Predictions of a model fitted to DFT for real and hypothetical materials

ML-r2SCAN, from the Fermi surface gives Li5MgTe8 (R-3m) an average plasma frequency of 3.9 eV.

ML-DFT (r2SCAN) gives Rh2VMo6 (C2/m) a plasma energy ħω_p of 4.8 eV.

ML-DFT (r2SCAN) gives Au5Mn9N6O3Y8 (P-31m) a plasma energy ħω_p of 1.8 eV.

ML-r2SCAN, from the Fermi surface predicts that B4GdNb (Pbam) has an average plasma frequency of 2.4 eV.

ML-DFT (r2SCAN) gives CInTi3 (Pm-3m) a plasma energy ħω_p of 2.6 eV.

ML-DFT (r2SCAN) gives Sr2IrPd3Zn4 (P-4m2) a plasma energy ħω_p of 3.8 eV.

ML-DFT (r2SCAN) gives Al4SiSn3Sr2 (P3) a plasma energy ħω_p of 3.3 eV.

ML-DFT (r2SCAN) gives Ge4HoLa12Sc (Pm) a plasma energy ħω_p of 1.5 eV.

ML-DFT (r2SCAN) gives Ga3Ir4Zr (P4/mmm) a plasma energy ħω_p of 5.0 eV.

ML-DFT (r2SCAN) predicts that Pu11Ru4Sn9 (Cmmm) has a plasma energy ħω_p of 1.5 eV.

ML-DFT (r2SCAN) gives ScSi (Cmcm) a plasma energy ħω_p of 4.0 eV.

ML-DFT (r2SCAN) gives Al3Rh2Ti3 (P-62m) a plasma energy ħω_p of 2.8 eV.

ML-DFT (r2SCAN) predicts that CNiZn3 (Cmcm) has a plasma energy ħω_p of 4.5 eV.

ML-DFT (r2SCAN) predicts that Hf2SiTa4W6 (R-3m) has a plasma energy ħω_p of 3.7 eV.

ML-r2SCAN+rVV10 gives KPa2Se6 (Immm) a plasma energy ħω_p of 2.8 eV.

ML-DFT (r2SCAN) predicts that CaPdAuSn (F-43m) has a plasma energy ħω_p of 6.1 eV.

ML-DFT (r2SCAN) predicts that CaZn3Al (I4mm) has a plasma energy ħω_p of 6.6 eV.

ML-r2SCAN, from the Fermi surface predicts that HfMo4Ti3 (P4/nmm) has an average plasma frequency of 5.5 eV.

ML-DFT (r2SCAN) predicts that Sc3RhGa2 (P4/mmm) has a plasma energy ħω_p of 3.7 eV.

ML-r2SCAN+rVV10 gives GeNi7OSe7 (P-3) a plasma energy ħω_p of 1.8 eV.

ML-DFT (r2SCAN) predicts that Al5Co2PdTi2 (P4/mbm) has a plasma energy ħω_p of 2.4 eV.

ML-DFT (r2SCAN) gives CuLa2N2Na2Pd (I4/mmm) a plasma energy ħω_p of 3.0 eV.

ML-DFT (r2SCAN) gives In12Fe3Ir11 (Imma) a plasma energy ħω_p of 2.8 eV.

ML-DFT (r2SCAN) predicts that Ge4MnNi (I4/mcm) has a plasma energy ħω_p of 3.3 eV.